Predictions of a model fitted to DFT for possibly hypothetical materials (not first-principles results):

When NaGa3Te5 [P213, cubic] is calculated with ML-r2SCAN and r2SCAN+rVV10, the static k value is 13.9.

We ran ML-HSE06 on SrMgBeAu2N4 [P2/m] and found that its static k value is 13.6.

We ran ML-HSE06 on HgTi2O5 [C2, monoclinic] and found that its static k value is 27.3.

When Yb3CaO4 [Pm-3m, cubic] is calculated with ML-r2SCANh, the static k value is 18.3.